compound	method	remark	separation work [J/m²]
film of orthorhombic LaInO3 (100) on tetragonal AlInAs2 (112) [zincblende (110)]	ML-r²SCAN+rVV10	this method failed a lab check	1.64
film of cubic Ca (110) on orthorhombic RuAs2 (010)	ML-r²SCAN+rVV10	this method failed a lab check	2.34
film of tetragonal TeO2 (110) on hexagonal MoS2 (0001)	ML-r²SCAN+rVV10	this method failed a lab check	0.26
P42/nmc HfO2(001) on P63/mmc Hf2S(0001)	ML-r²SCAN+rVV10	this method failed a lab check	3.09
P42/mnm IrO2(100) on P63/mmc PtSn(10-11)	ML-r²SCAN+rVV10	this method failed a lab check	2.25
I41/amd Sn(110) on Fm-3m Cu(110), fit 2	ML-r²SCAN+rVV10	this method failed a lab check	2.35
film of monoclinic AlNbO4 (110) on monoclinic Ba3As14 (010)	ML-r²SCAN+rVV10	this method failed a lab check	0.52
film of tetragonal CoPt (100) on BaZn2P2 (0001) (P-3m1)	ML-r²SCAN+rVV10	this method failed a lab check	2.61
Im-3m W(100) on Fm-3m TiC(100)	ML-r²SCAN+rVV10	this method failed a lab check	5.37
Fm-3m BaSe(100) on R-3m CaCN2(01-12)	ML-r²SCAN+rVV10	this method failed a lab check	0.49
film of cementite-type Cr3C (010) on orthorhombic As2O5 (101)	ML-r²SCAN+rVV10	this method failed a lab check	4.63
film of rock-salt TbAs (100) on tetragonal BaTe2 (100)	ML-r²SCAN+rVV10	this method failed a lab check	0.69
Pbcn CaNb2O6(010) on P63/mmc MoSe2(0001), fit 2	ML-r²SCAN+rVV10	this method failed a lab check	0.33
P4mm BaTiO3(210) on P63/mmc Ti(10-11)	ML-r²SCAN+rVV10	this method failed a lab check	2.94
film of rhombohedral GeSb2Te4 (0001) on orthorhombic BaSiO3 (001)	ML-r²SCAN+rVV10	this method failed a lab check	0.28
Cmcm HfGe2(010) on Pmmn Cu3Al(021)	ML-r²SCAN+rVV10	this method failed a lab check	2.70
film of trigonal SiO2 (10-10) on monoclinic AlWO4 (20-1)	ML-r²SCAN+rVV10	this method failed a lab check	2.08
film of fcc Au (111) on cubic InP (110), fit 3	ML-r²SCAN+rVV10	this method failed a lab check	1.35
Fm-3m AcH2(111) on I4/mmm NbPd3(112)	ML-r²SCAN+rVV10	this method failed a lab check	2.37
film of L10 MnPt (001) on perovskite LaLuO3 (111)	ML-r²SCAN+rVV10	this method failed a lab check	1.84
film of tetragonal LaOCl (001) on monoclinic Ba3As14 (010)	ML-r²SCAN+rVV10	this method failed a lab check	0.26
P63/m Si3N4(10-10) on Pnma PrScO3(101)	ML-r²SCAN+rVV10	this method failed a lab check	2.93
film of cubic Mo3Si (100) on tetragonal SrMoO4 (101)	ML-r²SCAN+rVV10	this method failed a lab check	1.21
film of fcc Au (111) on orthorhombic LaYO3 (100)	ML-r²SCAN+rVV10	this method failed a lab check	1.04
P-6m2 MoP(10-11) on I-42d SiO2(110)	ML-r²SCAN+rVV10	this method failed a lab check	1.62
film of cubic YB12 (111) on trigonal CaZn2As2 (0001)	ML-r²SCAN+rVV10	this method failed a lab check	1.50
film of tetragonal Nb5Te4 (110) on tetragonal NbP (101)	ML-r²SCAN+rVV10	this method failed a lab check	1.44
P6/mmm MgB2(10-10) on Pm-3m FeCo(110)	ML-r²SCAN+rVV10	this method failed a lab check	4.54
Pm-3m RuAl(100) on P-3m1 Mg3Sb2(0001)	ML-r²SCAN+rVV10	this method failed a lab check	3.49
film of fcc Ac (100) on rock-salt LaBi (100)	ML-r²SCAN+rVV10	this method failed a lab check	1.17
film of orthorhombic V3B4 (001) on cubic CsPbF3 (100)	ML-r²SCAN+rVV10	this method failed a lab check	1.53
film of grossite CaAl4O7 (100) on hexagonal InN (11-20)	ML-r²SCAN+rVV10	this method failed a lab check	1.21